These calculated values have been blurred a little, so none is exact

compound & case & method & pair binding energy for a Fermi level at the valence band's top [eV] \\
\hline
θ-Al2O3 & N_O-V_O complex & approximate HSE06 & -1.74 \\